Surrogate-model predictions for possibly hypothetical materials.

We ran ML-DFT-r2SCAN on Li5GaS4 (P2_1/m, No. 11) and found that its electron band mass is 0.58 m₀.